tetragonal AgBiSe4Sn2 in P4/mmm, tetragonal was studied in ML-r²SCAN+rVV10, where its intraband plasma frequency equals 2.32 eV.
monoclinic Li4MgN20Zr15 in Pm, monoclinic was studied in ML-r2SCAN, where its intraband plasma frequency equals 3.42 eV.
La2YRh4Ga3 in P-4m2 was studied in ML-r2SCAN, where its intraband plasma frequency equals 3.12 eV.
Within ML-r2SCAN, monoclinic Co6Cu2Hf in C2/m, monoclinic is found to have an intraband plasma frequency of 4.12 eV.
cubic CoRhSbZr in F-43m, cubic was studied in ML-r2SCAN, where its intraband plasma frequency equals 2.20 eV.
tetragonal Ni14SnTa in P4/mmm, tetragonal was studied in ML-r2SCAN, where its intraband plasma frequency equals 2.78 eV.
TiHf2B6 in P6/mmm was studied in ML-r2SCAN, where its intraband plasma energy at the r2SCAN level equals 4.45 eV.
triclinic AlGa2Si3 in P1, triclinic was studied in ML-r2SCAN, where its intraband plasma frequency equals 3.66 eV.